ML estimates for possibly hypothetical materials (not calculations)

At the ML-r²SCAN level, YScMn2Ga4Pt3 [C2/m] shows a ρλ product along the best axis of 16.0 ×10⁻¹⁶ Ω m².